Output of a DFT surrogate for possibly hypothetical materials.

We ran ML-r2SCAN+rVV10 on CrAlSe$_3$ (Cc) (absolute temperature 300 K) and found that its phonon thermal conductivity of the isotopically pure crystal is 8.2 W/m·K.